## Ga2SnTe4 (space group #97)
ML-DFT-r2SCAN results
electronic contribution to the dielectric constant: 14.4

## MgSc2Mn4 (space group #141)
ML-DFT-r2SCAN results
bulk modulus B_0: 57 GPa

## HfCu3Ru4 (space group #123)
ML-DFT-r2SCAN results
estimated bandgap: 0.00 eV

## glassy Te–Sc–O (19.2 at.% Te, 17 at.% Sc and 63.8 at.% O)
ML-DFT-r2SCAN results
remark: a learned potential made the glass
static relative permittivity: 17.8

## Ge2WO6 (space group #12), (112) slab
ML-r²SCAN+U+rVV10 results
surface energy σ: 1.36 J m⁻²

## LaMg6Ag4 (space group #187)
ML-DFT-r2SCAN results
ΔH_f: -0.17 eV/atom

## Dy2PtAg (space group #225)
ML-DFT-r2SCAN results
ρ(300 K): 18.4 μΩ-cm

## junction between Ga0.8125Al0.1875As and Ga0.5In0.5P, pseudomorphic on InP(001)
ML-HSE06 with spin–orbit coupling results
remark: this method failed a lab check
conduction band discontinuity ΔE_c (positive if higher in In0.5Ga0.5P): 0.14 eV